Surrogate-model predictions

1. rhombohedral LiTaO3 (R3c, No. 161), oxygen-vacancy-assisted migration of oxygen-site arsenic, triply positive: ML-estimated r2SCAN migration barrier 2.25 eV
2. zinc-blende ZnS (F-43m, No. 216), antimony interstitial migration, doubly positive: ML-predicted r2SCAN migration barrier 0.87 eV
3. WC-type TaN (P-6m2, No. 187), tantalum-vacancy-assisted migration of tantalum-site oxygen: ML-estimated r2SCAN migration barrier 3.86 eV
4. 3C-SiC (F-43m, No. 216), titanium interstitial migration, singly positive: surrogate r2SCAN migration barrier 2.35 eV
5. diamond-cubic Si (Fd-3m, No. 227), aluminum interstitial migration, singly negative: surrogate HSE06 migration barrier 1.08 eV
6. β-Ga2O3 (C2/m, No. 12), scandium interstitial migration, singly positive: estimated r2SCAN migration barrier 1.02 eV
7. BN (F-43m), Be migration by the interstitial mechanism, zinc-blende, charge +2: ML-predicted r2SCAN migration barrier 1.69 eV
8. zinc-blende AlAs (F-43m, No. 216), arsenic-vacancy-assisted migration of arsenic-site chlorine, triply positive: ML-predicted HSE06 migration barrier 2.42 eV
9. wurtzite AlN (P63mc, No. 186), aluminum-vacancy-assisted migration of aluminum-site barium, net charge -4: ML-predicted r2SCAN migration barrier 3.07 eV
10. zinc-blende ZnSe (F-43m, No. 216), tin interstitial migration, net charge 0: ML-HSE06 migration barrier 0.73 eV
11. SnO (P4/nmm), Si migration by the interstitial mechanism, tetragonal, charge 0: ML-estimated r2SCAN migration barrier 0.81 eV
12. rhombohedral YOF (R-3m, No. 166), yttrium-vacancy-assisted migration of yttrium-site tungsten, net charge 0: ML-predicted HSE06 migration barrier 3.5 eV
13. orthorhombic Si2N2O (Cmc21, No. 36), manganese interstitial migration, singly positive: surrogate r2SCAN migration barrier 0.37 eV
14. GaAs (F-43m), Cr migration by the interstitial mechanism, zinc-blende, charge 0: ML-r2SCAN migration barrier 0.5 eV
15. GaN (P63mc), Mn migration by the interstitial mechanism, wurtzite, charge +1: ML-r2SCAN migration barrier 1.23 eV
16. zircon-type HfSiO4 (I41/amd, No. 141), ruthenium interstitial migration, net charge 0: ML-estimated r2SCAN migration barrier 1.07 eV
17. diamond-cubic Ge (Fd-3m, No. 227), hafnium interstitial migration, doubly positive: ML-predicted r2SCAN migration barrier 1.53 eV
18. monoclinic ZrO2 (P21/c, No. 14), nitrogen interstitial migration, singly negative: ML-estimated HSE06 migration barrier 2.15 eV
19. rhombohedral LaAlO3 (R-3c, No. 167), chromium interstitial migration, doubly positive: ML-estimated HSE06 migration barrier 1.71 eV
20. zinc-blende InP (F-43m, No. 216), phosphorus-vacancy-assisted migration of phosphorus-site chlorine, singly negative: ML-r2SCAN migration barrier 2.3 eV
21. bulk 2H-WS2 (P63/mmc, No. 194), chromium interstitial migration, singly positive: ML-r2SCAN migration barrier 0.98 eV
22. corundum Al2O3 (R-3c, No. 167), aluminum-vacancy-assisted migration of aluminum-site nickel, triply negative: ML-estimated HSE06 migration barrier 2.4 eV
23. wurtzite BeO (P63mc, No. 186), bromine interstitial migration, singly positive: estimated r2SCAN migration barrier 1.68 eV
24. fluorite-type CaF2 (Fm-3m, No. 225), germanium interstitial migration, doubly negative: ML-estimated r2SCAN migration barrier 0.99 eV
25. diamond-cubic C (Fd-3m, No. 227), manganese interstitial migration, doubly positive: estimated HSE06 migration barrier 1.93 eV
26. zircon-type ZrSiO4 (I41/amd, No. 141), platinum interstitial migration, net charge +4: surrogate HSE06 migration barrier 1.21 eV